Estimates from a network trained on simulations for possibly hypothetical materials

With ML-HSE06+SOC, we obtain for the In0.5Ga0.5As0.5P0.5/Ga0.3125In0.6875As interface, (001) orientation, at the in-plane lattice constant of In0.25Ga0.75As (remark: this method failed a lab check) an electron barrier from the first layer into the second of -0.41 eV.